Estimates for ideal, clean interfaces

With ML-r2SCAN+rVV10, we obtain for the Ba₂MgWO₆(100)/Si(110) interface an interface separation energy of 1.7 J m-2.
With ML-r2SCAN+rVV10, we obtain for the Co₂MnGa(100)/BiCuS₂(001) interface (remark: this method failed a lab check: work of separation) an interface separation energy of 2.1 J m-2.
Calculations on Fm-3m YB12(111) on P6/mmm FeSn(10-10) with ML-r2SCAN+rVV10 yield an interface separation energy of 3.4 J m-2.
With ML-r2SCAN+rVV10, we obtain for the Na₂O(111)/trigonal La₂O₃(011̄1) interface an interface separation energy of 0.7 J m-2.
With ML-r2SCAN+rVV10, we obtain for Pbcn V2C(010) on R-3m KNdTe2(10-14) (remark: this method failed a lab check: work of separation) an interface separation energy of 1.8 J m-2.
Calculations on the Si₂N₂O(110)/ScNbO₄(110) interface with ML-r2SCAN+rVV10 yield an interface separation energy of 2.1 J m-2.
With ML-r2SCAN+rVV10, we obtain for Na₂O(110) with an In(101) overlayer (remark: this method failed a lab check: a work of adhesion's change between two substrates) a work of interfacial separation per unit area of 1 J m-2.
With ML-r2SCAN+rVV10, we obtain for the Hf₃Te₂(001)/triclinic HfZrO₄(001) [baddeleyite (001)] interface (remark: this method failed a lab check: work of separation) an interface separation energy of 0.6 J m-2.